Estimates, from a fitted model

Columns: ML-estimated formation enthalpy [eV/atom]; ML-estimated volume per atom V₀ [Å³ per atom]
Yb5Eu3 = -0.09, 43
BiNi3 = -0.02, 13.9
Co3Zr = -0.29, 13.2
Ba6O8Si (P6_3mc) = -3.07, 19.2
Ag4CoDy2Ni3Si4 = -0.47, 15.6
LiV = 0.14, 16.2
F6SrTi = -3.83, 13.7
FeP6 = -0.30, 15.2
F3P = -2.43, 17.5
O16S4V2Zn3 = -1.77, 12.5
SrMg(GeO3)2 = -2.59, 12.5
SrTe2 = -1.29, 35
O2PbRb2 = -1.35, 25
GdO3Pr (Pnma) = -3.76, 15.1
Br9ErLu2 = -2.12, 34
V3.85H0.15O7 (P-1) = -2.51, 10.0